These calculated values have been blurred a little, so none is exact.

Going by approximate DFT-r2SCAN, the interfacial segregation energy relative to bulk Si0.75Ge0.25 for In in place of Ge or Si at the interface of Si0.75Ge0.25 on Si(110) (1.19×10¹⁴ per cm²) (remark: the alloy is an ordered stand-in) should be about 0.00 eV.
The approximate DFT-r2SCAN data give the interfacial segregation energy relative to bulk GaN for Bi replacing N at the interface between AlN and the GaN(0001) substrate (0.71×10¹⁴ per cm²) as about 0.01 eV.
In this work, the interfacial segregation energy relative to bulk In0.5Ga0.5P for Si replacing Al, Ga or In at the interface of In0.5Al0.5P grown on (001) In0.5Ga0.5P (0.78×10¹⁴ per cm²) at the approximate DFT-r2SCAN level is about 0.1 eV.
The value we adopt for the approximate DFT-HSE06 ΔE_seg (bulk Si → interface) of Be incorporated on Ge or Si sites at the boundary between the Si0.5Ge0.5 layer and the underlying Si(111) (1.95×10¹⁴ per cm²) (remark: the alloy is an ordered stand-in) is about -0.61 eV.
The approximate DFT-HSE06 data give the interfacial segregation energy relative to bulk In0.5Ga0.5P for Mn substituting for Ga or In at the In0.5Ga0.5P/GaAs(001) interface (1.56×10¹⁴ per cm²) as -0.07 eV.
Approximate DFT-r2SCAN puts the interfacial segregation energy relative to bulk GaAs for interstitial Cu at the Al0.25Ga0.75As/GaAs(001) interface (0.78×10¹⁴ per cm²) at -0.1 eV.
Checked the approximate DFT-r2SCAN interfacial segregation energy relative to bulk GaSb for N replacing Sb at the interface between InAs and the GaSb(001) substrate (1.33×10¹⁴ per cm²) and got about -0.4 eV.
Applied to P replacing As at the interface between Al0.25Ga0.75As and the GaAs(001) substrate (1.56×10¹⁴ per cm²), approximate DFT-HSE06 gives the interfacial segregation energy relative to bulk Al0.25Ga0.75As as -0.02 eV.
In this work, the ΔE_seg (bulk Ge → interface) for B substituting for Ge at the interface between GaAs and the Ge(001) substrate (0.78×10¹⁴ per cm²) at the approximate DFT-r2SCAN level is -0.12 eV.
